Q: What does ML-DFT (r2SCAN) give for the (001) face of Cu4TaTi (space group P4/mmm, #123)?
A: The surface energy is 2.18 J/m².

Q: What does ML-DFT (r2SCAN) give for P15Ti85 amorphous alloy (remark: a learned potential made the glass)?
A: The density is 4.58 g/cm³.